Estimates, from a fitted model

For each compound: ML-estimated highest zone-center phonon frequency [meV]; ML-estimated Debye temperature [K]; ML-estimated Young's modulus E [gigapascals]
Cd2MoH2O6: 256, 277, 57
Ho3OsO7: 98.3, 411, 210
Tl4B6O11: 184, 227, 39
Gd5.85Fe2.15O12: 83.2, 406, 160
SmYb4Se12: 28.7, 211, 69
Ca3MgNb2Cl6O12: 112, 307, 50
K2ZnSiS4: 69.6, 253, 33
Ge2Mn3Te6: 33.4, 156, 36
ZrGeTe3.92S0.08: 33.2, 184, 47
SrZn3: 24.6, 271, 71
ZrTl3F7: 62.7, 166, 29
CrWO3: 85.1, 490, 280
CrAg3Se4I: 39.1, 147, 27
SmRh2P2: 53.9, 360, 210
P-3m1 GeCl2: 36.4, 184, 23
CuAg(SeTa4)2: 32.7, 256, 180
Sm2Nb3O9F3: 111, 383, 130
Rb2LiGaH6: 197, 294, 35
MgBaSn: 25.8, 219, 52
Dy1.4Yb0.6Ir2O7: 88.0, 367, 190
Y2InN3: 70.1, 462, 210
Pm-3m Nd3GaC: 39.5, 259, 100
Ca2Pt2Cd: 25.9, 222, 80
Fe0.42Ti0.6V1.4S4: 50.6, 387, 100
KPb2Br5: 18.9, 124, 21
I13N2: 84.3, 89.9, 12
SrCrS4: 61.1, 272, 46
CsGaH4: 225, 161, 13
CTaO4: 181, 466, 170
La0.6Sr0.4Fe0.75Ni0.25O3: 82.9, 436, 180
R3m SbP: 35.9, 265, 74
TaTlPd3O9: 93.3, 350, 150